ML estimates.

- Ac₂Au₃Mg (Amm2): ML-r2SCAN meta-GGA shear modulus μ 21 GPa
- SrHfN₂ (I-42d): ML-r2SCAN+rVV10 shear modulus μ 33 GPa
- Cu6Ge6PtRh2 (P63mc): ML-r2SCAN meta-GGA shear modulus μ 45 GPa
- Mg₁₅Cu₂Ag₄Te₃ (Cmmm): ML-r2SCAN meta-GGA shear modulus μ 23 GPa